Estimated by a model fitted to DFT

Q: What does ML-estimated HSE06 give for the iron interstitial paired with a tellurium atom occupying a nitrogen lattice site in w-aluminum nitride?
A: The binding energy (> 0 is attractive) for (Te_N-Fe_i)^0 from Te_N^0 + Fe_i^0 is 0.63 eV.

Q: What does surrogate HSE06 give for migration of the niobium interstitial in rhombohedral lithium tantalate (space group R3c, #161) (+5 charge state)?
A: The migration barrier is 3.76 eV.

Task: estimate the estimated HSE06 result for migration of the tungsten interstitial in 3C-silicon carbide (space group F-43m, #216) (+6 charge state).
Answer: migration barrier 3.96 eV

Q: What does ML-HSE06 give for a molybdenum atom occupying a gallium lattice site paired with a molybdenum atom occupying a gallium lattice site in β-gallium(III) oxide (space group C2/m, #12)?
A: The binding energy (> 0 is attractive) for (Mo_Ga-Mo_Ga)^2+ from Mo_Ga^+ + Mo_Ga^+ is -0.3 eV.

Task: estimate the ML-HSE06 result for substitutional gallium paired with substitutional silver in diamond cubic silicon.
Answer: binding energy (> 0 is attractive) for neutral pair from neutral constituents 1.33 eV

Q: What does ML-r2SCAN give for V_Pt-mediated O_Pt diffusion in fcc platinum (space group Fm-3m, #225)?
A: The migration barrier is 0.72 eV.

Q: What does surrogate HSE06 give for migration of the barium interstitial in corundum aluminum oxide (space group R-3c, #167) (+2 charge state)?
A: The migration barrier is 3.3 eV.

Q: What does estimated HSE06 give for the hydrogen interstitial paired with a sodium atom occupying a tin lattice site in rutile tin dioxide?
A: The binding energy (> 0 is attractive) for (Na_Sn-H_i)^- from Na_Sn^2- + H_i^+ is 1.75 eV.

Q: What does ML-predicted HSE06 give for the cobalt interstitial paired with a silicon atom occupying a gallium lattice site in zinc-blende gallium antimonide (space group F-43m, #216)?
A: The binding energy (> 0 is attractive) for (Si_Ga-Co_i)^0 from Si_Ga^+ + Co_i^+ + 2 e⁻ is -0.06 eV.

Task: estimate the surrogate r2SCAN result for migration of the calcium interstitial in garnet YAG (space group Ia-3d, #230) (+2 charge state).
Answer: migration barrier 0.82 eV

Q: What does estimated HSE06 give for an antimony atom occupying a zinc lattice site paired with a phosphorus atom occupying a zinc lattice site in wurtzite zinc oxide (space group P63mc, #186) (remark: shallow levels aren't counted)?
A: The (3+/4+) charge transition level above the VBM is 1.21 eV.

Task: estimate the ML-estimated HSE06 result for the hydrogen interstitial paired with the copper interstitial in α-quartz silica (remark: shallow levels aren't counted).
Answer: (2+/3+) charge transition level above the VBM 0.67 eV

Task: estimate the ML-estimated HSE06 result for a tantalum atom occupying a hafnium lattice site paired with a scandium atom occupying a hafnium lattice site in monoclinic hafnia (space group P21/c, #14).
Answer: binding energy (> 0 is attractive) for (Sc_Hf-Ta_Hf)^0 from Sc_Hf^- + Ta_Hf^+ 0.29 eV

Q: What does ML-predicted HSE06 give for a lanthanum atom occupying a boron lattice site paired with a chlorine atom occupying a nitrogen lattice site in h-boron nitride (space group P63/mmc, #194)?
A: The binding energy (> 0 is attractive) for neutral pair from neutral constituents is 1.95 eV.

Q: What does estimated HSE06 give for Ag on Si's site next to interstitial vanadium (V, which isn't a vacancy) in zinc-blende SiGe (space group F-43m) (an ordered alloy) (remark: shallow levels aren't counted)?
A: The acceptor ionization energy (-/0) is 0.82 eV.

Task: estimate the estimated HSE06 result for the manganese interstitial paired with an antimony atom occupying a magnesium lattice site in rock-salt magnesium oxide.
Answer: binding energy (> 0 is attractive) for EF = Ev + Eg/2 0.16 eV